Estimates from a network trained on simulations for possibly hypothetical materials (not calculations).

1. B7 Be3 Bi1 S16 Sr1 [P312]: ML-optB86b-vdW volume 19 Å³/atom
2. Cu1 Ru1 Si1 [Pnma]: ML-r²SCAN volume 12 Å³/atom
3. Ga1 In3 Pd4 [P4/mmm]: ML-r²SCAN volume 17 Å³/atom
4. Be1 Ca3 Mg3 S7 [I4mm]: ML-GGA-PBEsol volume 19 Å³/atom
5. As1 P2 [C2/m]: ML-r2SCAN+rVV10 volume 23 Å³/atom
6. Hf2SiNi2 [P4/mbm]: ML-r²SCAN volume 15 Å³/atom
7. Ag6 Cu1 [C2/m]: ML-r²SCAN volume 17 Å³/atom
8. Ag6 Au4 Mg4 Sc1 [P-421c]: ML-r²SCAN volume 18 Å³/atom
9. Fe16 Mn4 Sc1 Zr3 [P-43m]: ML-r²SCAN volume 14 Å³/atom
10. Ca1 Ga1 K1 Te3 [Cmcm]: ML-HSE06+D3 volume 32 Å³/atom
11. Cs2 O13 Tl5 U3 [P2/c]: ML-r2SCAN+U volume 20 Å³/atom
12. Be2 Fe1 Sc4 [Cmcm]: ML-r²SCAN volume 18 Å³/atom
13. Ag2 Hg1 Si1 Te4 [P1]: ML-r²SCAN volume 32 Å³/atom
14. GeSiAl [P4/nmm]: ML-optB86b-vdW volume 20 Å³/atom
15. Fe1 O40 Sn3 Ti16 [P1]: ML-r²SCAN volume 11 Å³/atom
16. In1 Nb1 O2 S2 [Pm-3]: ML-r2SCAN+U volume 18 Å³/atom